Approximate values: calculated results with some random noise added.

For interstitial Mg diffusion in gallium antimonide (q = +2), the E_m (3D) at the approximate DFT-r2SCAN level of theory is 0.57 eV.
In the case of H at an interstitial site paired with C at an interstitial site (H_i–C_i) in silicon, the binding energy of the complex (neutral defects, isolated defects minus complex) from approximate DFT-HSE06 is about 2.79 eV.
Within the approximate DFT-r2SCAN approximation, the three-dimensional diffusion barrier (upper limit) for interstitial Mo diffusion in rutile titania (q = +6) (remark: r2SCAN's barrier changed by +0.97 eV from the smaller supercell to the larger, so it may not be converged in the cell's size) takes the value 1.47 eV.
Note on AlAs0.75P0.25/GaAs0.75P0.25 on GaAs(110): band offset VBM(first layer) − VBM(second layer) with approximate HSE06 + spin-orbit coupling is about -0.52 eV.
Estimated band offset CBM(film) − CBM(substrate) for the R-3m LaCuO2(01-12)/P21/c NdCuS2(110) heterojunction (remark: 4f levels left out) (approximate r2SCAN+rVV10 with HSE06 band edges): about 0.56 eV.
The value we adopt for the approximate DFT-HSE06 binding energy of the complex ((S_N–Ti_Al)^× from S_N^• + Ti_Al′, isolated defects minus complex) of S on N's site next to Ti on Al's site in wurtzite AlN (P63mc) is 1.6 eV.
The approximate DFT-HSE06 data give the relative energy E_rel at the gallium site in the 4th atomic plane of GaAs (main interface site as reference) for Ga- or In-site B at the In0.5Ga0.5P-on-GaAs(001) interface (1.56×10¹⁴ per cm²) as -0.03 eV.
If approximate DFT-r2SCAN is used for V_O-mediated C_O diffusion in tetragonal stannous oxide (q = 0), the resulting migration barrier within the (0 0 1) plane is about 1.30 eV.
For reference, the approximate DFT-r2SCAN rigid work of separation for Ru3Ag/amorphous HfO2 (remark: a learned potential made the glass) is about 1.1 J/m^2.
